Machine-learning estimates for known or invented materials (not first-principles results).

Formula  Functional  Remark  Result
In0.1875Al0.4375Ga0.375N/ZnO on GaN(0001)  ML-HSE06+SOC  this method failed a lab check  E$_{c}$(ZnO) - E$_{c}$(In$_{0.1875}$Al$_{0.4375}$Ga$_{0.375}$N) -0.34 eV
interface of Al$_{x}$Ga$_{1-x}$P (x = 0.8125) with In$_{0.5}$Ga$_{0.5}$As$_{0.3125}$P$_{0.6875}$ on a (001) GaAs$_{0.875}$P$_{0.125}$ substrate  ML-HSE06+SOC  this method failed a lab check  E$_{c}$(In$_{0.5}$Ga$_{0.5}$As$_{0.3125}$P$_{0.6875}$) - E$_{c}$(Al$_{0.8125}$Ga$_{0.1875}$P) 0.23 eV
interface of MgS$_{1-x}$Se$_{x}$ (x = 0.75) with AlAs$_{1-x}$Sb$_{x}$ (x = 0.375) on a (001) In$_{0.4375}$Al$_{0.5625}$As substrate  ML-HSE06+SOC  this method failed a lab check  E$_{c}$(AlAs$_{0.625}$Sb$_{0.375}$) - E$_{c}$(MgS$_{0.25}$Se$_{0.75}$) 0.02 eV
Hg0.3125Mg0.6875S/AlP on AlP0.4375Sb0.5625(001)  ML-HSE06+SOC  this method failed a lab check  E$_{c}$(AlP) - E$_{c}$(Hg$_{0.3125}$Mg$_{0.6875}$S) 0.11 eV
interface of In$_{0.0625}$Al$_{0.75}$Ga$_{0.1875}$As$_{0.75}$P$_{0.25}$ with ZnS$_{1-x}$Te$_{x}$ (x = 0.3125) on a (110) Ge substrate  ML-HSE06+SOC  this method failed a lab check  E$_{c}$(ZnS$_{0.6875}$Te$_{0.3125}$) - E$_{c}$(In$_{0.0625}$Al$_{0.75}$Ga$_{0.1875}$As$_{0.75}$P$_{0.25}$) -0.17 eV
Al0.125Ga0.875As0.75Sb0.25/InAs on GaAs(001)  ML-HSE06+SOC  this method failed a lab check  E$_{c}$(InAs) - E$_{c}$(Al$_{0.125}$Ga$_{0.875}$As$_{0.75}$Sb$_{0.25}$) -0.73 eV
GaAs0.0625P0.8125Sb0.125/Ge0.9375Sn0.0625 on GaAs(001)  ML-HSE06+SOC  this method failed a lab check  E$_{c}$(Ge$_{0.9375}$Sn$_{0.0625}$) - E$_{c}$(GaAs$_{0.0625}$P$_{0.8125}$Sb$_{0.125}$) -0.19 eV
In0.25Ga0.75As0.8125P0.1875/Hg0.625Zn0.25Mg0.125S on In0.875Ga0.125P(001)  ML-HSE06+SOC  this method failed a lab check  E$_{c}$(Hg$_{0.625}$Zn$_{0.25}$Mg$_{0.125}$S) - E$_{c}$(In$_{0.25}$Ga$_{0.75}$As$_{0.8125}$P$_{0.1875}$) -0.50 eV
interface of GaAs$_{1-x}$Sb$_{x}$ (x = 0.6875) with In$_{0.25}$Al$_{0.25}$Ga$_{0.5}$As$_{0.25}$Sb$_{0.75}$ on a (001) GaSb substrate  ML-HSE06+SOC  this method failed a lab check  E$_{c}$(In$_{0.25}$Al$_{0.25}$Ga$_{0.5}$As$_{0.25}$Sb$_{0.75}$) - E$_{c}$(GaAs$_{0.3125}$Sb$_{0.6875}$) 0.27 eV
interface of In$_{0.25}$Al$_{0.75}$As$_{0.375}$P$_{0.625}$ with InP on a (001) In$_{0.0625}$Al$_{0.9375}$P substrate  ML-HSE06+SOC  this method failed a lab check  E$_{c}$(InP) - E$_{c}$(In$_{0.25}$Al$_{0.75}$As$_{0.375}$P$_{0.625}$) -0.11 eV
In0.375Al0.625As0.125P0.875/GaAs on GaAs(110)  ML-HSE06+SOC  this method failed a lab check  E$_{c}$(GaAs) - E$_{c}$(In$_{0.375}$Al$_{0.625}$As$_{0.125}$P$_{0.875}$) -0.09 eV
interface of Al$_{0.5625}$Ga$_{0.4375}$As$_{0.3125}$Sb$_{0.6875}$ with Zn$_{0.125}$Cd$_{0.1875}$Mg$_{0.6875}$Se on a (110) InP substrate  ML-HSE06+SOC  this method failed a lab check  E$_{c}$(Zn$_{0.125}$Cd$_{0.1875}$Mg$_{0.6875}$Se) - E$_{c}$(Al$_{0.5625}$Ga$_{0.4375}$As$_{0.3125}$Sb$_{0.6875}$) -0.36 eV